Estimates for ideal, clean interfaces

Calculations on P-6m2 TaN(10-10) on P63/mmc Mo2GaC(10-12) with ML-predicted r2SCAN+rVV10 yield a W$_{sep}$ of 2.56 J/m2. With ML-predicted r2SCAN+rVV10, we obtain for LiYF$_4$(101) covered by Re(0001) (remark: this method failed a lab check: a work of adhesion's change between two substrates) a W$_{sep}$ of 0.49 J/m2. With ML-predicted r2SCAN+rVV10, we obtain for P6$_3$/mmc Hf$_2$S(10$\bar{1}$2) with a Pnma MoGe$_2$(001) overlayer a W$_{sep}$ of 3.97 J/m2. With ML-predicted r2SCAN+rVV10, we obtain for Immm Sr$_2$PdO$_3$(001) with a Cmcm YGe$_3$(001) overlayer (remark: this method failed a lab check: work of separation) a W$_{sep}$ of 0.97 J/m2. With ML-predicted r2SCAN+rVV10, we obtain for Pmc2$_1$ AlGaN$_2$(110) [wurtzite (10-10)] with an Im$\bar{3}$m Ta(100) overlayer (remark: this method failed a lab check: work of separation) a W$_{sep}$ of 2.99 J/m2. With ML-predicted r2SCAN+rVV10, we obtain for Fm$\bar{3}$m ZrN(100) with a Pm$\bar{3}$m Cu$_3$Au(100) overlayer a W$_{sep}$ of 2.42 J/m2. Calculations on I4/m Ti$_5$Se$_4$(110) with a P2$_1$2$_1$2 Pd$_7$Se$_4$(010) overlayer with ML-predicted r2SCAN+rVV10 yield a W$_{sep}$ of 1.64 J/m2. With ML-predicted r2SCAN+rVV10, we obtain for Pmmn Ag$_3$Sn(021) with an I4/m Ti$_5$Te$_4$(110) overlayer a W$_{sep}$ of 0.77 J/m2. Calculations on I4$_1$/a SrZnF$_4$(001) with a Pnma SrNbO$_3$(010) overlayer with ML-predicted r2SCAN+rVV10 (remark: this method failed a lab check: work of separation) yield a W$_{sep}$ of 1.53 J/m2. With ML-predicted r2SCAN+rVV10, we obtain for P63/m Ti3Se4(10-10) on Fm-3m Au(110) a W$_{sep}$ of 1.58 J/m2. Calculations on C2/m Nb$_6$C$_5$(021) with a P6$_3$/mmc Re(0001) overlayer with ML-predicted r2SCAN+rVV10 yield a W$_{sep}$ of 4.17 J/m2. Calculations on P3$_1$21 IrGe$_4$(10$\bar{1}$1) with a Fm$\bar{3}$m Au(100) overlayer with ML-predicted r2SCAN+rVV10 yield a W$_{sep}$ of 1.93 J/m2. With ML-predicted r2SCAN+rVV10, we obtain for Fd$\bar{3}$m ZnAl$_2$S$_4$(100) with a Pnna GeAsSe(001) overlayer a W$_{sep}$ of 0.22 J/m2. Calculations on Fm$\bar{3}$m Co$_2$FeAl(100) with a Pm$\bar{3}$m YMg(111) overlayer with ML-predicted r2SCAN+rVV10 yield a W$_{sep}$ of 3.3 J/m2. With ML-predicted r2SCAN+rVV10, we obtain for P4/nmm BaHCl(001) with a Pa$\bar{3}$ RuSe$_2$(100) overlayer a W$_{sep}$ of 0.72 J/m2. Calculations on Pnma PdGe(111) with a P6/mmm NbB$_2$(0001) overlayer with ML-predicted r2SCAN+rVV10 yield a W$_{sep}$ of 4.07 J/m2. Calculations on Ir(001) on AlF3(11−20) (rhombohedral trifluoride structure) with ML-predicted r2SCAN+rVV10 (remark: this method failed a lab check: a work of adhesion's change between two substrates) yield a W$_{sep}$ of 0.32 J/m2. Calculations on P4$_2$/mnm GeO$_2$(101) with a Pm$\bar{3}$m TiTc(111) overlayer with ML-predicted r2SCAN+rVV10 (remark: this method failed a lab check: work of separation) yield a W$_{sep}$ of 3.68 J/m2. With ML-predicted r2SCAN+rVV10, we obtain for Pnma SrCO$_3$(001) with a Pnnm CaBr$_2$(110) overlayer a W$_{sep}$ of 0.26 J/m2. With ML-predicted r2SCAN+rVV10, we obtain for Fm$\bar{3}$m TiC(100) with a P6$_3$/mmc Ta$_2$AlC(0001) overlayer a W$_{sep}$ of 4.41 J/m2. With ML-predicted r2SCAN+rVV10, we obtain for Pnma TcP$_3$(100) with a Cmcm HfGe$_2$(010) overlayer (remark: this method failed a lab check: work of separation) a W$_{sep}$ of 2.4 J/m2. With ML-predicted r2SCAN+rVV10, we obtain for Pbca PdSe$_2$(001) with a P6$_3$mc MoN(10$\bar{1}$0) overlayer (remark: this method failed a lab check: work of separation) a W$_{sep}$ of 1.54 J/m2. Calculations on R$\bar{3}$m TlBiS$_2$(01$\bar{1}$2) with a Pm$\bar{3}$m YbHg(110) overlayer with ML-predicted r2SCAN+rVV10 (remark: this method failed a lab check: work of separation) yield a W$_{sep}$ of 1.35 J/m2. Calculations on Pnma SrNbO$_3$(010) with a Fd$\bar{3}$m PrPt$_2$(100) overlayer with ML-predicted r2SCAN+rVV10 yield a W$_{sep}$ of 2.94 J/m2. With ML-predicted r2SCAN+rVV10, we obtain for C222$_1$ Y$_3$TaO$_7$(100) with a Pm$\bar{3}$n W(110) overlayer (remark: this method failed a lab check: work of separation) a W$_{sep}$ of 2.53 J/m2. Calculations on I4$_1$md TaP(001) with a Fm$\bar{3}$m Cu(111) overlayer with ML-predicted r2SCAN+rVV10 yield a W$_{sep}$ of 4.22 J/m2. Calculations on I41/amd Sn(101) on P4/nmm NdOBr(001) with ML-predicted r2SCAN+rVV10 (remark: this method failed a lab check: work of separation) yield a W$_{sep}$ of 0.25 J/m2. With ML-predicted r2SCAN+rVV10, we obtain for P63/mmc GaS(0001) on P63/mmc K3Sb(10-10) a W$_{sep}$ of 0.29 J/m2. With ML-predicted r2SCAN+rVV10, we obtain for P$\bar{4}$3m Cu$_3$NbS$_4$(110) with a Fd$\bar{3}$m ZnAl$_2$O$_4$(110) overlayer a W$_{sep}$ of 1.36 J/m2. With ML-predicted r2SCAN+rVV10, we obtain for Cmcm Gd$_3$NbO$_7$(100) with a Pn$\bar{3}$m Cu$_2$O(110) overlayer a W$_{sep}$ of 2.15 J/m2. With ML-predicted r2SCAN+rVV10, we obtain for Fm$\bar{3}$m Ir(100) with a Fd$\bar{3}$m Bi$_2$Ru$_2$O$_7$(100) overlayer a W$_{sep}$ of 2.39 J/m2. With ML-predicted r2SCAN+rVV10, we obtain for Fd$\bar{3}$m HfW$_2$(100) with a Fd$\bar{3}$m YPt$_2$(100) overlayer a W$_{sep}$ of 5.25 J/m2.